Estimates, from a fitted model

# ML-estimated band gap energy [eV]; ML-estimated hardness [gigapascals]; ML-estimated incompressibility [GPa]
Bi1 O3 Pr1 2.70 4.64 87
CaZrO2.6S0.4 4.13 8.0 132
Sr0.69Eu0.1Er0.015F2.31 3.10 2.86 52
Cu1 Rb1 Se4 1.27 1.22 20.0
Br1 H2 La1 O2 5.77 2.25 48.2
Dy11 O24 Pr5 4.59 7.8 150
Ag1 Ba3 P1 Se6 2.05 2.47 37.4
tetragonal Er1 O8 V2 Y1 (I41/amd) 3.65 6.7 133
Cl9 Mn2 Na5 4.89 0.66 24.8
Sr2GdInSe5 2.26 2.25 45.5
MnTi1.8Zr0.2S6 0.74 1.98 43.8
Na6MgO4 3.80 3.05 59
La4Si3S5.76Mn0.24O6 3.13 4.96 86
Sr0.97Eu0.03Al4O7 6.10 8.8 120
P-1 V2Mg0.4Hg1.6S7 1.46 1.80 31.3
Cs2I4Mo3O20 3.06 2.71 30.3
AgRhSi0.92Sn0.08S4 1.62 3.61 75
CsTi0.96Zr0.04PO5 3.33 5.9 80
Ca2B0.9O0.1N2Br 4.20 3.41 57
S2 Sc2 Te5 Zr2 0.49 1.99 34.5
Rb2 Se4 Si1 Zn1 2.98 1.28 19.7
Rb2HgSe2 2.63 0.63 17.8
Hf2 N2 S1 3.14 11.1 179
Cu1 Mo2 O8 Sr1 2.27 4.19 63